ML estimates for possibly hypothetical materials (not first-principles results):

Formula & Symmetry & Case & Theory & Result \\
\hline
intermetallic BaIn6 & #63 & - & ML-r2SCAN & predicted band gap 0.00 eV \\
SrSc3Nb3Te9Se & #12 & vacancy-mediated tellurium self-diffusion, path: the easiest & ML-r2SCAN on a learned potential's paths & migration barrier 1.32 eV \\